* Pm-3m RuAl(100) on Pm-3m ScF3(100): ML-r2SCAN+rVV10 with HSE06 band edges (remark: this method failed a lab check) electron barrier 2.13 eV